Neural-network predictions (not simulated directly)

Within ML-HSE06 + spin-orbit coupling, the Ge/Al0.1875Ga0.8125As0.5P0.5 heterojunction, (001) orientation, at the in-plane lattice constant of In0.4375Al0.5625As (remark: this method failed a lab check) is found to have a conduction-band edge of the second layer above that of the first layer of 0.3 eV.